{"compound": "La2IrPd", "space_group": "Amm2", "method": "ML-r2SCAN", "absorption cross section per particle volume (C_abs/V) for a small sphere immersed in water, 700 to 1350 nm [μm²/μm³]": 5.32}
{"compound": "orthorhombic RaSnO3", "space_group": "C2221", "method": "ML-r2SCAN+U", "Pugh's ductility index (B/G)": 2.00}
{"compound": "cubic W2Os3IrAl2", "space_group": "Pn-3m", "method": "ML-r2SCAN", "abs(P(EF)) [%]": 23.6}
{"compound": "orthorhombic Ru3CuPu4", "space_group": "Pmmm", "method": "ML-r2SCAN", "44 component of the elastic stiffness tensor in Voigt notation [GPa]": 32.4}
{"compound": "GdAlO3(100) [Pnma]/AlInAs2(100) [P-4m2] [zincblende (110)] heterojunction, coincidence cell 2", "method": "ML-r2SCAN+rVV10 with HSE06 band edges", "remark": "4f levels left out", "conduction-band offset (film minus the substrate) [eV]": 1.94}
{"compound": "tetragonal Ba3Ni3Pd10Au2", "space_group": "I4mm", "method": "ML-r2SCAN", "Im ε_inter at ħω = 0.5 eV": 51}
{"compound": "orthorhombic La3PdCo3", "space_group": "Cmcm", "method": "ML-r2SCAN", "interband ε2 averaged over 800–2500 nm": 40.7}
{"compound": "orthorhombic Ca2TiO4", "space_group": "Pnma", "method": "ML-r2SCAN", "energy distance from the lowest conduction band to the next [eV]": 0.12}
{"compound": "hexagonal MnSi", "space_group": "P6/mmm", "method": "ML-r2SCAN", "logarithmic volume derivative of the magnetic moment": 1.30}
{"compound": "orthorhombic K4Mg3Ni3Pd4O16", "space_group": "Pmn21", "method": "ML-r2SCAN+U", "zone-center wavenumber νLO of the highest longitudinal mode [1/cm]": 692}
{"compound": "orthorhombic La3Zn6Si2Ni3Au", "space_group": "Amm2", "method": "ML-r2SCAN", "density of states at the Fermi energy [per eV per atom]": 0.507}
{"compound": "junction between AlSb0.125As0.875 and Ge0.65625Si0.34375, pseudomorphic on Si0.53125Ge0.46875(001)", "method": "ML-HSE06 with spin–orbit coupling", "estimated energy gap of the second layer [eV]": 0.91}
{"compound": "tetragonal WCo3Al4", "space_group": "I4/mmm", "method": "ML-r2SCAN", "DOS spin polarization at EF [%]": 5}
{"compound": "tetragonal Co2ZnGa5", "space_group": "P42/m", "method": "ML-r2SCAN", "atomization energy per atom with SOC [eV/atom]": 3.26}
{"compound": "tetragonal LiGe4Be4P8F", "space_group": "P4nc", "method": "ML-r2SCAN", "r2SCAN gap without SOC [eV]": 0.86}
{"compound": "trigonal Pb3Hf2TiO9", "space_group": "P3m1", "method": "ML-r2SCAN", "total infrared intensity [km/mol]": 22264}